Every entry in this file is a machine-learned estimate of what the listed functional would return, not a calculated or measured result. Some random noise has been added.

At the surrogate HSE06 level, the binding energy (positive if they attract) (between neutral defects) for the Fe interstitial neighboring an As substitutional on Mo (Fe_i–As_Mo) in 2H-MoS2 is about 2.38 eV.
This section concerns a vacancy of C next to Co on Si's site in 4H-SiC (P63mc), whose binding energy (positive if they attract) (between neutral defects) in surrogate HSE06 is about 3.6 eV.
For one nitrogen atom adsorbed on the sheet trapped at an empty Mo lattice site in 1L MoTe2 (remark: all defects neutral), surrogate HSE06 gives the binding energy as about 1.43 eV.
The surrogate HSE06 pairing energy (> 0 is attractive) for neutral defects for an Ag–O defect pair (Ag_i–O_i) in θ-Al2O3 is 2.8 eV.
In this work, the Eb for neutral pair from neutral constituents (> 0 is attractive) for the Cl(O)–Ru(La) pair in hexagonal lanthanum oxide (P-3m1, trigonal) at the surrogate HSE06 level is 1.5 eV.
Method: surrogate HSE06; property: association energy (isolated defects minus complex) for neutral defects; structure: C on O's site next to interstitial Sc in wurtzite BeO (P63mc); value: 6.41 eV.
The table lists the surrogate HSE06 binding energy (positive if they attract) (between neutral defects) for the Li–Ni complex (Li_Ti–Ni_Sr) in tetragonal SrTiO3 (I4/mcm, tetragonal) as 2.5 eV.
Question: For the (Sb(P) + Sb(P)) complex in ZB InP, what is the association energy (positive = bound) for neutral defects in surrogate HSE06? Answer: 0.1 eV.
The binding energy (positive if they attract) (between neutral defects) obtained with surrogate HSE06 for a defect pair of Ni substituting for Mo and interstitial Ta in molybdenite (MoS2) (P63/mmc, no. 194) is 5.14 eV.
Surrogate HSE06 predicts the binding energy (positive if they attract) (between neutral defects) for a Sc–Te defect pair (Sc_Si–Te_N) in β-silicon nitride to be 5.1 eV.
The binding energy E_b for neutral defects (energy cost of separating the pair) obtained with surrogate HSE06 for a pair made of Pt replacing Si and Te replacing N in β-Si3N4 is 6.5 eV.
The value we adopt for the surrogate HSE06 binding energy E_b (positive = bound) for neutral defects of the Pt_Ga–Fe_i complex in zinc blende GaSb is 1.00 eV.
Evaluating the binding energy (positive if they attract) (between neutral defects) for the Cl_i–Te_O center in MgO (magnesia) with surrogate HSE06 gives about 1.1 eV.
Checked the surrogate HSE06 binding energy E_b (positive if bound) for neutral defects for Si on O's site next to interstitial Zr in bixbyite In2O3 (Ia-3) and got 1.09 eV.
According to surrogate HSE06, the binding energy (positive if they attract) (between neutral defects) for the complex formed by tungsten at an interstitial site and chromium at an interstitial site in molybdenite (moly disulfide) (P63/mmc) equals 1.59 eV.
Entry for a defect pair of a Mo interstitial defect and Si at the O position in m-hafnium(IV) oxide: surrogate HSE06 binding energy (positive if they attract) (between neutral defects) = 3.2 eV.
